Learned estimates of DFT results.

Task: estimate the ML-r2SCAN with HSE06 band edges result for O vacancy in Nb2O5 in I-4 (remark: further charges may be stable).
Answer: (+/0) level relative to the valence band maximum 3.72 eV

Task: estimate the ML-DFT-r2SCAN result for C$_3$CoFeGeMo$_2$W in P4mm, tetragonal.
Answer: ΔE$_f$ 0.04 eV/atom

Task: estimate the ML-DFT-r2SCAN result for CPtSc$_3$ in Imma, orthorhombic.
Answer: G 55 GPa

Task: estimate the ML-DFT-r2SCAN result for K$_2$Os$_3$S$_7$Sb$_4$Te in P$\bar{3}$m1, trigonal.
Answer: G 34.9 GPa

Q: What does ML-r2SCAN with HSE06's shift give for glassy SnO$_2$-GeO$_2$-TeO$_2$ (molar ratio 80:17:3) (remark: a learned potential made the glass; this method failed a lab check)?
A: The predicted band gap energy by the Tauc method is 2.39 eV.

Task: estimate the ML-DFT-r2SCAN result for a (111)-oriented Li$_2$MoTe$_3$ surface in P$\bar{1}$, triclinic.
Answer: electron work function 4.62 eV

Q: What does ML-r2SCAN with HSE06 band edges give for an O vacancy (V$_\text{O}$) in CaCdO$_2$ in Pna2$_1$, orthorhombic (under the most favorable growth conditions for the defect) (remark: further charges may be stable)?
A: The defect formation enthalpy with the Fermi energy at midgap is 0.56 eV.

Task: estimate the ML-r2SCAN+rVV10 with HSE06 band edges result for cubic NbN(100) deposited on CoF$_2$(100) (remark: this method failed a lab check).
Answer: Φ$_{Bn}$ 2.12 eV

Q: What does an ML model of the study of adsorption in HSE06 (starting from r2SCAN's structures) give for a (01$\bar{1}$2)-oriented CoFe$_4$Ga surface in P3m1, trigonal?
A: The adsorption energy E$_{ads}$ of H at the HSE06 level is -0.85 eV.

Task: estimate the ML-PBEsol + spin-orbit coupling result for B$_3$Ir$_4$Pd$_2$Pt$_2$ in P6$_3$/mmc, hexagonal.
Answer: intrinsic resistivity at 300 K 25.7 μΩ cm

Task: estimate the ML-r2SCAN+rVV10 result for CsScTe$_3$Zn in Cmcm, orthorhombic (calculated at 300 K).
Answer: isotope-pure lattice thermal conductivity (LTC) 1.34 W/mK

Task: estimate the ML-DFT-r2SCAN result for BiLa$_5$Te$_4$ in P6$_3$/mmc, hexagonal.
Answer: intrinsic resistivity at 300 K 47 μΩ cm

Q: What does ML-DFT-HSE06 give for an O interstitial (O$_\text{i}$) in lutetium dititanate in P2$_1$, monoclinic (remark: further charges may be stable)?
A: The (+/0) level relative to the valence band maximum is 1.06 eV.

Q: What does ML-DFT-r2SCAN give for glassy Ge$_{34}$Si$_{28}$S$_{38}$ (at.%) (remark: a learned potential made the glass)?
A: The static dielectric constant is 12.1.

Q: What does ML-DFT-r2SCAN give for the MoNi$_3$/GaN(10$\bar{1}$0) interface?
A: The interface energy is 2.01 J m⁻².

Q: What does ML-DFT-r2SCAN give for a (210)-oriented Ag$_2$GaTa$_5$ surface in I4/mcm, tetragonal?
A: The surface formation energy is 2.22 J m⁻².